Surrogate-model predictions

Crystal & Method & Remark & Ideal work of separation [J/m^2] \\
\hline
cubic Mo$_{3}$Ga(111) on an orthorhombic MgTe$_{2}$O$_{5}$(010) substrate & ML-predicted r²SCAN+rVV10 & this method failed a lab check: work of separation & 2.15 \\
trigonal PtSe$_{2}$(0001) on a cubic Ca$_{3}$SnO(110) substrate & ML-predicted r²SCAN+rVV10 & this method failed a lab check: work of separation & 0.98 \\